Surrogate-model predictions for real and hypothetical materials.

1. monoclinic C9H5N3 (space group P21/c): ML-r²SCAN+rVV10 K0 12.8 GPa
2. orthorhombic BeIn2SnO6 (space group Ibca): ML-r²SCANh high-frequency dielectric constant ε∞ 3.86
3. tetragonal BiMgSbO6 (space group P42nm), (100) surface plane: ML-r2SCAN ionisation energy 7.81 eV
4. SrSbO2I (space group Cmcm): ML-r²SCAN+rVV10, without spin-orbit coupling, averaged at 300 K, over all directions average hole effective mass 1.72 m_e
5. LaOS(110)/BaSnO3(100) stack: ML-r²SCAN+rVV10 with HSE06 band edges ΔEv (film relative to the substrate) 2.63 eV
6. amorphous B90Nb10 oxide: ML-r²SCAN with HSE06's shift (remark: a learned potential made the glass; this method failed a lab check) estimated Tauc bandgap Eg 5.09 eV
7. cubic Ga15Ag3Se8S16 (space group F-43m): ML-HSE06+D3 formation enthalpy -0.67 eV/atom
8. rhombohedral MnFe2O4 (space group R-3m), (0001) surface plane: ML-r²SCAN+U+rVV10 ionisation energy 5.68 eV
9. cubic TiMn10Cr8Cd (space group F-43m), (311) surface plane: ML-r2SCAN WF 3.88 eV
10. monolayer GaS on TiN(100): ML-r²SCAN+rVV10 with HSE06 band edges (remark: this method failed a lab check) electron barrier height 0.23 eV
11. MnCoB2 (space group Pmma), (101) surface: ML-r2SCAN surface formation energy 2.49 J/m^2
12. BiGaO3/BaZr0.5Sn0.5O3 on BiSc0.75Lu0.25O3(001): an ML model of a dielectric-dependent hybrid + SOC (remark: this method failed a lab check) ΔEc (second layer relative to the first layer) 2.39 eV